A fitted model's guesses for real and hypothetical materials (not simulated directly):

amorphous Ti36La24Pb22Bi18 oxide by ML-DFT (r2SCAN) (remark: a learned potential made the glass) => static dielectric constant 24.5
glassy In<sub>20</sub>As<sub>37</sub>Se<sub>43</sub> (at.%) by ML-DFT (r2SCAN) (remark: a learned potential made the glass) => static dielectric constant 17.1